Surrogate-model predictions

monoclinic HfO2, V_Hf defect immediately neighbouring a vacant Hf site by ML-estimated HSE06 → binding energy evaluated at the conduction band's bottom -1.76 eV
wurtzite GaN, one Mn atom in place of a host Ga atom paired with Y substituting for Ga at nearest-neighbour distance by surrogate HSE06 → binding energy with pair and constituents neutral 0.24 eV
α-Al2O3, Sn in place of one Al atom beside a C_Al substitution by ML-HSE06 → complex binding energy, C_Al(-1) + Sn_Al(-1) → C_Al–Sn_Al(-2) 2.34 eV
β-Si3N4 in P63/m, Al occupying one Si site immediately neighbouring the Ag-on-Si substitution by ML-HSE06 → complex binding energy, Ag_Si(-1) + Al_Si(-1) → Ag_Si–Al_Si(-2) -0.24 eV
diamond cubic Si, single C interstitial as a nearest neighbour of one P atom in place of a host Si atom by ML-estimated HSE06 → binding energy evaluated at mid-gap 0.42 eV
wurtzite AlN in P63mc, N at a site normally held by Al in the first coordination shell of the N monovacancy by surrogate HSE06 → binding energy (positive if they attract) (N_Al(-3) + v_N(-1) → N_Al–v_N(-4)) 3.35 eV
diamond-cubic Ge, nearest-neighbor pair of Br in place of one Ge atom and a Ba_Ge substitution by ML-estimated HSE06 → binding energy of the neutral pair 2.34 eV
cubic BN, one Ti atom in place of a host B atom and substitutional P on the B site side by side by ML-estimated HSE06 → binding energy (positive if they attract) (P_B(0) + Ti_B(0) → P_B–Ti_B(0)) 1.28 eV
zinc-blende CdTe, Hf in place of one Cd atom paired with Sc on the Cd site by ML-HSE06 → binding energy evaluated at the conduction band's bottom 0.09 eV
β-Ga2O3, single K atom replacing Ga and the W-on-Ga substitution side by side by ML-predicted HSE06 → binding energy of the pair in charge state +2 1.54 eV
monoclinic ZrO2, nearest-neighbor pair of interstitial N and Sc substituting for Zr by surrogate HSE06 → binding energy (attraction positive) for Sc_Zr(-1) + N_i(-2) → Sc_Zr–N_i(-3) -0.29 eV
zincite (ZnO), Sn_Zn substitutional defect with a single S atom replacing O as its nearest neighbour by ML-predicted HSE06 → charge-conserving binding energy for S_O(0) + Sn_Zn(+1) + e⁻ → S_O–Sn_Zn(0) -0.01 eV